# A fitted model's guesses for possibly hypothetical materials (not calculations)

ML-r²SCAN run on tetragonal La₂ZrTeAs₂O₂ [P4̄m2, tetragonal] finished: reflectance (λ = 550 nm) = 30.5 %